Estimated by a model fitted to DFT

| Crystal | Symmetry | Case | Functional | Remark | Result |
|---|---|---|---|---|---|
| c-boron nitride | - | carbon substitutional on nitrogen next to a silicon substitutional on nitrogen | ML-predicted HSE06 | shallow levels aren't counted | transition level above valence band (-1/-2) 3.34 eV |
| trisilicon tetranitride | P6₃/m | niobium interstitial migration, β-phase, q=+1 | ML-predicted r2SCAN | - | migration barrier 0.57 eV |
| boron monoarsenide | F-43m | nitrogen interstitial migration, zinc-blende, q=0 | ML-estimated r2SCAN | - | migration barrier 1.49 eV |
| germanium-I | - | substitutional phosphorus dopant next to a substitutional sulfur dopant | ML-estimated HSE06 | - | binding energy (positive if they attract) (P_Ge(+1) + S_Ge(0) → P_Ge–S_Ge(+1)) 0.92 eV |